According to ML-DFT-r2SCAN, La4NpTc4 (I4/m) has a Drude plasma energy ħΩ_p of 2.64 eV.
According to ML-DFT-r2SCAN, Y4Ni2GaGe4 (C2/m) has a Drude plasma energy ħΩ_p of 2.53 eV.
At the ML-DFT-r2SCAN level, Ca8PtIn2 (C2/m) shows a Drude plasma energy ħΩ_p of 2.08 eV.
According to ML-DFT-r2SCAN, CoPt3Ge4 (Pm) has a Drude plasma energy ħΩ_p of 3.37 eV.
According to ML-DFT-r2SCAN, ZnGa3Sb4 (I-42m) has a Drude plasma energy ħΩ_p of 3.66 eV.
According to ML-DFT-r2SCAN, Nb5Au4Si4 (I-4m2) has a Drude plasma energy ħΩ_p of 2.41 eV.
According to ML-DFT-r2SCAN, ScMoAl2 (Immm) has a Drude plasma energy ħΩ_p of 3.95 eV.
At the ML-DFT-r2SCAN level, Sc4ZrN5 (I4/m) shows a Drude plasma energy ħΩ_p of 4.52 eV.
At the ML-DFT-r2SCAN level, La5Be6Sn11 (P-6) shows a Drude plasma energy ħΩ_p of 2.65 eV.
At the ML-DFT-r2SCAN level, Ba2AgSn (P21/m) shows a Drude plasma energy ħΩ_p of 1.77 eV.
At the ML-DFT-r2SCAN level, Ti4Ta2N5 (C2/m) shows a Drude plasma energy ħΩ_p of 3.90 eV.
At the ML-DFT-r2SCAN level, Co2AuTe4 (Fd-3m) shows a Drude plasma energy ħΩ_p of 2.70 eV.
At the ML-DFT-r2SCAN level, LaRhAl4 (P2/m) shows a Drude plasma energy ħΩ_p of 3.58 eV.
According to ML-DFT-r2SCAN, YPd2GeSi (P4/nmm) has a Drude plasma energy ħΩ_p of 5.22 eV.
At the ML-DFT-r2SCAN level, Mg4Au3In (P4/mmm) shows a Drude plasma energy ħΩ_p of 8.11 eV.
At the ML-DFT-r2SCAN level, TiPt9S2 (Pm) shows a Drude plasma energy ħΩ_p of 2.66 eV.
According to ML-DFT-r2SCAN, Ru63Ir (Fmm2) has a Drude plasma energy ħΩ_p of 6.31 eV.
At the ML-r2SCAN+rVV10 level, In4SbTeIr2 (P3m1) shows a Drude plasma energy ħΩ_p of 3.97 eV.
According to ML-DFT-r2SCAN, TaW3B4 (Cm) has a Drude plasma energy ħΩ_p of 5.47 eV.
At the ML-DFT-r2SCAN level, Mg3Cu2 (P-3m1) shows a Drude plasma energy ħΩ_p of 6.92 eV.
According to ML-DFT-r2SCAN, SiSn2B3Ir4 (P4/nmm) has a Drude plasma energy ħΩ_p of 3.99 eV.
At the ML-DFT-r2SCAN level, ThInZnAl (P4mm) shows a Drude plasma energy ħΩ_p of 4.14 eV.
At the ML-r2SCAN+rVV10 level, Ba3AsW2N6 (Pm) shows a Drude plasma energy ħΩ_p of 1.44 eV.
According to ML-r2SCAN+rVV10, ScRhSe2 (Pnma) has a Drude plasma energy ħΩ_p of 1.38 eV.